Machine-learning estimates, not calculations

Within ML-estimated HSE06, diffusing Co interstitials [0] in GaSb (zinc-blende) is found to have a migration barrier of 0.25 eV. Within estimated HSE06, substitutional Re on the B sublattice diffusing with a B vacancy, q = -2 in BAs (zinc-blende) is found to have a migration barrier of 3.49 eV. Within ML-predicted r2SCAN, Si migration by the vacancy mechanism in CaF2 (Fm-3m) (fluorite-type, on Ca's site, paired with a vacancy of Ca, charge 0) is found to have a migration barrier of 1.99 eV. Within ML-predicted HSE06, the +3 state of the In_C–V_C complex in SiC (4H) is found to have a rate-limiting migration barrier of 5.85 eV. Within ML-estimated r2SCAN, Te substituting O and migrating via a O vacancy [+2] in monoclinic ZrO2 is found to have a kinetic barrier to long-range diffusion of 2.61 eV. Mobile interstitial F carrying total charge +1 in MoS2 (P63/mmc) (bulk 2H) was studied in ML-r2SCAN, where its energy barrier for diffusion (excluding formation) equals 1.27 eV. The 0 state of Se_i in Ge (diamond-cubic) was studied in ML-predicted r2SCAN, where its hopping barrier for long-range diffusion equals 1.2 eV. Nb_Ir with a neighbouring V_Ir in fcc Ir was studied in surrogate r2SCAN, where its migration enthalpy equals 2.46 eV.